Surrogate-model predictions (not calculations):

ML-r2SCAN run on CsMg2GaTa3O11(OH) [P-1] finished: predicted band gap = 4.56 eV